Estimated by a model fitted to DFT

compound	method	remark	result
SrMg(110) grown on tetragonal BaTiO$_{3}$(110)	estimated r2SCAN+rVV10	this method failed a lab check: work of separation	work of separation per unit area 1.9 J m-2
Im-3m Li(110) on I-42d CuBS2(101)	estimated r2SCAN+rVV10	this method failed a lab check: work of separation	work of separation per unit area 1.6 J m-2
F-43m CdSe(110) on P-62m NaO(10-10)	estimated r2SCAN+rVV10	-	work of separation per unit area 1.1 J m-2
Fm-3m Yb(100) on Pm-3n Mo3Si(100)	estimated r2SCAN+rVV10	-	work of separation per unit area 2.6 J m-2
YbSi$_{2}$(11$\bar{2}$0) grown on SnO$_{2}$(110)	estimated r2SCAN+rVV10	this method failed a lab check: work of separation	work of separation per unit area 1.7 J m-2
Pb(001) on a N-terminated antiperovskite-structured Ti$_{3}$AlN(111) substrate	estimated r2SCAN+rVV10	this method has passed no lab check, and failed one on pairs that react	interface separation energy 1.2 J m-2
NaInS$_{2}$(10$\bar{1}$4) grown on Ca$_{3}$WO$_{6}$(010)	estimated r2SCAN+rVV10	-	work of separation per unit area 0.9 J m-2
Pd(110) grown on BaTe$_{3}$(100)	estimated r2SCAN+rVV10	this method failed a lab check: work of separation	work of separation per unit area 2.5 J m-2
IrO$_{2}$(100) grown on CaPdF$_{6}$(01$\bar{1}$2)	estimated r2SCAN+rVV10	this method failed a lab check: work of separation	work of separation per unit area 1.5 J m-2
CdP$_{2}$(100) grown on GdGaO$_{3}$(100)	estimated r2SCAN+rVV10	-	work of separation per unit area 0.9 J m-2
Mo$_{3}$Ga(110) grown on Cu$_{6}$Sn$_{5}$(100)	estimated r2SCAN+rVV10	-	work of separation per unit area 3.9 J m-2
AlN(0001)A grown on MgSiAs$_{2}$(100)	estimated r2SCAN+rVV10	-	work of separation per unit area 3.6 J m-2